Neural-network predictions for known or invented materials (not first-principles results).

Calculations on cubic LaNa2NpO6 (space group Fm-3m) with ML-HSE yield a predicted bandgap energy of 3.0 eV.